Machine-learning estimates for known or invented materials (not calculations).

We ran ML-r2SCAN on SrBaTe2O6 (space group P21/c, No. 14) and found that its mean lattice thermal conductivity with one isotope of each element at 300 K by the Boltzmann equation in r2SCAN is 0.8 W/(m K).
When TiHf2O6 (space group Pca21, No. 29) is calculated with ML-r2SCAN, the mean lattice thermal conductivity with one isotope of each element at 300 K by the Boltzmann equation in r2SCAN is 4 W/(m K).
When LaMnAs2O8 (space group P-1, No. 2) (at T = 300 K) is calculated with ML-r2SCAN+U, the isotopically pure lattice thermal conductivity is 2.8 W/(m K).
When NaAgF5 (space group C2/c, No. 15) (at T = 300 K) is calculated with ML-r2SCAN, the isotopically pure lattice thermal conductivity is 1.5 W/(m K).
We ran ML-r2SCAN+rVV10 on GaSbTe2S (space group Aem2, No. 39) (at T = 300 K) and found that its isotopically pure lattice thermal conductivity is 1.6 W/(m K).
We ran ML-r2SCAN+rVV10 on Sb2S3 (diantimony trisulfide) (space group P21/c, No. 14) and found that its mean lattice thermal conductivity with one isotope of each element at 300 K by the Boltzmann equation in r2SCAN is 1.9 W/(m K).
We ran ML-r2SCAN on Bi9In3NaAsO21 (space group P-1, No. 2) (at T = 300 K) and found that its isotopically pure lattice thermal conductivity is 1.3 W/(m K).
We ran ML-r2SCAN+U on CrPdAsO6 (space group Pmmn, No. 59) (at T = 300 K) and found that its isotopically pure lattice thermal conductivity is 27 W/(m K).